{"formula": "GaMn6", "sg": "P-421m", "xc": "ML-r²SCAN", "maximum local spin magnetic moment μ_spin within a sphere [μ_B]": 3.81}
{"formula": "CrRb2F8", "sg": "I-43m, cubic", "xc": "ML-r²SCAN+U", "maximum local spin magnetic moment μ_spin within a sphere [μ_B]": 1.28}